At the ML-DFT-r2SCAN level, Al<sub>3</sub>Sr on amorphous HfO<sub>2</sub> (remark: a learned potential made the glass) shows a unrelaxed work of separation of 1.9 J/m².

According to ML-DFT-r2SCAN, crystalline TcW on amorphous ZrO<sub>2</sub> (remark: a learned potential made the glass) has a unrelaxed work of separation of 2.9 J/m².

According to ML-DFT-r2SCAN, largely disordered TiZn on amorphous Al<sub>2</sub>O<sub>3</sub> (remark: a learned potential made the glass) has a unrelaxed work of separation of 2.9 J/m².

At the ML-DFT-r2SCAN level, W<sub>3</sub>Si on amorphous SiO<sub>2</sub> (remark: a learned potential made the glass) shows a unrelaxed work of separation of 0.9 J/m².

According to ML-DFT-r2SCAN, crystalline Hf<sub>3</sub>TaC<sub>4</sub> on amorphous ZrO<sub>2</sub> (remark: a learned potential made the glass) has a unrelaxed work of separation of 2.2 J/m².

According to ML-DFT-r2SCAN, ReAg on amorphous ZrO<sub>2</sub> (remark: a learned potential made the glass) has a unrelaxed work of separation of 0.6 J/m².

According to ML-DFT-r2SCAN, crystalline Al<sub>3</sub>TaC<sub>4</sub> on amorphous HfO<sub>2</sub>, with 2 interfacial O atoms per nm² (remark: a learned potential made the glass) has a unrelaxed work of separation of 3.4 J/m².

At the ML-DFT-r2SCAN level, crystalline Ta<sub>3</sub>HfN<sub>4</sub> on amorphous HfO<sub>2</sub>, with 4.5 interfacial O atoms per nm² (remark: a learned potential made the glass) shows a unrelaxed work of separation of 4.9 J/m².

According to ML-DFT-r2SCAN, crystalline W<sub>3</sub>AlN<sub>4</sub> on amorphous Al<sub>2</sub>O<sub>3</sub>, with 4.5 interfacial O atoms per nm² (remark: a learned potential made the glass) has a unrelaxed work of separation of 4.0 J/m².

At the ML-DFT-r2SCAN level, crystalline Fe<sub>3</sub>HfC<sub>4</sub> on amorphous Al<sub>2</sub>O<sub>3</sub>, with 7 interfacial O atoms per nm² (remark: a learned potential made the glass) shows a unrelaxed work of separation of 2.0 J/m².

At the ML-DFT-r2SCAN level, Ag<sub>3</sub>Tl on amorphous Al<sub>2</sub>O<sub>3</sub> (remark: a learned potential made the glass) shows a unrelaxed work of separation of 0.4 J/m².

According to ML-DFT-r2SCAN, RuBe on amorphous HfO<sub>2</sub> (remark: a learned potential made the glass) has a unrelaxed work of separation of 2.9 J/m².

At the ML-DFT-r2SCAN level, crystalline Ag<sub>3</sub>Nb on amorphous ZrO<sub>2</sub> (remark: a learned potential made the glass) shows a unrelaxed work of separation of 1.8 J/m².

According to ML-DFT-r2SCAN, Ca<sub>3</sub>Pb on amorphous HfO<sub>2</sub> (remark: a learned potential made the glass) has a unrelaxed work of separation of 2.7 J/m².

According to ML-DFT-r2SCAN, Mo<sub>3</sub>Tl on amorphous HfSiO<sub>4</sub> (remark: a learned potential made the glass) has a unrelaxed work of separation of 0.5 J/m².

At the ML-DFT-r2SCAN level, NbTi on amorphous ZrO<sub>2</sub>, with 2 interfacial O atoms per nm² (remark: a learned potential made the glass) shows a unrelaxed work of separation of 4.1 J/m².